Estimated by a model fitted to DFT

compound & space group & case & theory & remark & E(-/0) - E$_{VBM}$ [eV] \\
\hline
HfO$_{2}$ & Pca2$_{1}$ & N$_\text{O}$-Li$_\text{Hf}$ associate & surrogate hybrid DFT (HSE06) & shallow levels aren't counted & 2.63 \\